Ca6Zn2SnAs7 (space group P212121) | ML-r²SCAN+rVV10, quasi-harmonic to first order | direction-averaged linear expansion coefficient αL(300 K) computed with the r2SCAN functional: 14.0 10⁻⁶/K